Mn3Zr on amorphous Al2O3 with 4.5 O/nm² between them / ML-DFT-r2SCAN (remark: a learned potential made the glass) / work per unit area to separate the interface without relaxation: 2.70 J m-2
K5Ti4Sb10Ru6 (space group Cccm) / ML-r2SCAN+rVV10 / bare plasma frequency ωpl: 1.79 eV